ML-DFT (r2SCAN) gives Ta4V3Ni6 in P321 an interband ε2 (0.75 eV) of 79. ML-DFT (r2SCAN) predicts that tetragonal Pr2AlFe5Mo5 in No. 140 has an interband ε2 (0.75 eV) of 60. ML-DFT (r2SCAN) gives BaInGa2Ge in Imm2 an interband ε2 (0.75 eV) of 36.8. ML-DFT (r2SCAN) gives orthorhombic Y7Ir2Te2 in No. 44 an interband ε2 (0.75 eV) of 34.8. ML-DFT (r2SCAN) predicts that cubic AgZnMn4Se8 in No. 216 has an interband ε2 (0.75 eV) of 16.6. ML-DFT (r2SCAN) gives rhombohedral Ga4Mg3In in No. 166 an interband ε2 (0.75 eV) of 96. ML-DFT (r2SCAN) gives monoclinic ZrPdGa in No. 11 an interband ε2 (0.75 eV) of 36.8. ML-DFT (r2SCAN) predicts that cubic Sc4PtAl in No. 216 has an interband ε2 (0.75 eV) of 41.8. ML-DFT (r2SCAN) gives tetragonal Y6InSn2Pd27 in No. 123 an interband ε2 (0.75 eV) of 29.3. ML-DFT (r2SCAN) predicts that IrZn5 in Immm has an interband ε2 (0.75 eV) of 24.5. ML-DFT (r2SCAN) predicts that Y12Ag6Zn in Im-3 has an interband ε2 (0.75 eV) of 49.3. ML-DFT (r2SCAN) gives Pd4Au3Te in I4/mmm an interband ε2 (0.75 eV) of 47.7. ML-DFT (r2SCAN) predicts that La3UPd12 in P4/mmm has an interband ε2 (0.75 eV) of 8.2. ML-r2SCAN+rVV10 gives monoclinic CuGaGeP3 in No. 5 an interband ε2 (0.75 eV) of 14.9. ML-DFT (r2SCAN) predicts that orthorhombic Sr2Pd in No. 58 has an interband ε2 (0.75 eV) of 37.7. ML-DFT (r2SCAN) gives Li2AlFe3Cu4Pd3 in Cmcm an interband ε2 (0.75 eV) of 51. ML-r2SCAN+rVV10 predicts that orthorhombic La2ZnBi5 in No. 65 has an interband ε2 (0.75 eV) of 59. ML-DFT (r2SCAN) gives monoclinic Y2Zr2Zn8InAg3 in No. 12 an interband ε2 (0.75 eV) of 47.6. ML-DFT (r2SCAN) gives triclinic LiSn3RhAu3 in No. 1 an interband ε2 (0.75 eV) of 59. ML-DFT (r2SCAN) predicts that orthorhombic ScZrAuPt3 in No. 69 has an interband ε2 (0.75 eV) of 28.2. ML-DFT (r2SCAN) predicts that tetragonal MnIrPdGe in No. 119 has an interband ε2 (0.75 eV) of 34.1. ML-DFT (r2SCAN) gives monoclinic Hf3VIr4 in No. 10 an interband ε2 (0.75 eV) of 37.8. ML-DFT (r2SCAN) gives hexagonal ScMn3Rh3P4 in No. 187 an interband ε2 (0.75 eV) of 37.0. ML-DFT (r2SCAN) gives tetragonal Ca5Fe9Cu6Ni20 in No. 123 an interband ε2 (0.75 eV) of 45.4. ML-DFT (r2SCAN) gives tetragonal SrLaZn2 in No. 123 an interband ε2 (0.75 eV) of 43.7. ML-DFT (r2SCAN) predicts that orthorhombic NiAu3Pb in No. 63 has an interband ε2 (0.75 eV) of 55. ML-DFT (r2SCAN) gives cubic CuFeRhGe in No. 216 an interband ε2 (0.75 eV) of 31.2. ML-DFT (r2SCAN) predicts that monoclinic CoIr16Si15 in No. 8 has an interband ε2 (0.75 eV) of 22.1. ML-DFT (r2SCAN) predicts that KRhSn2 in Fm-3m has an interband ε2 (0.75 eV) of 19.5. ML-DFT (r2SCAN) gives monoclinic SrMnC in No. 14 an interband ε2 (0.75 eV) of 26.7. ML-DFT (r2SCAN) predicts that trigonal TaSi2AsP3 in No. 147 has an interband ε2 (0.75 eV) of 6.9. ML-DFT (r2SCAN) gives hexagonal Sr3Ca2PaAg2O12 in No. 186 an interband ε2 (0.75 eV) of 2.21.